# Properties predicted by machine learning for possibly hypothetical materials

When CsBi4F13 in I-4 is calculated with ML-r²SCAN shifted to the HSE06 gap, the Δn at 589 nm is 0.0146.

When MgHgSeS in C2/m is calculated with ML-r²SCAN shifted to the HSE06 gap, the Δn at 589 nm is 0.43.

When Ni2Al3V(PO4)6 in P-1 is calculated with ML-r²SCAN+U shifted to the HSE06 gap, the Δn at 589 nm is 0.095.

When ZnZrF6 in Amm2 is calculated with ML-r²SCAN shifted to the HSE06 gap, the Δn at 589 nm is 0.026.